Within ML-r2SCAN, LuMg9Co2Pd2 (space group P-4m2) is found to have a Drude plasma energy ħΩ_p of 3.10 eV.

Within ML-r2SCAN, Cs8BaCaMo4ReO20(AsO4) (space group P1, #1) is found to have a B0 of 22.9 GPa.